Fe2AuN (P21/m) / ML-r2SCAN / Fermi-level density of states g(E_F) in the presence of SOC 0.380 per eV per atom
Nb2 Sb2 Sc1 (Immm) / ML-r2SCAN+rVV10 / Fermi-level density of states g(E_F) in the presence of SOC 0.477 per eV per atom
Hf1 Mn8 Mo3 (P3m1) / ML-r2SCAN / Fermi-level density of states g(E_F) in the presence of SOC 0.68 per eV per atom
Ag2 Au8 Cr1 (P1̄) / ML-r2SCAN / Fermi-level density of states g(E_F) in the presence of SOC 0.275 per eV per atom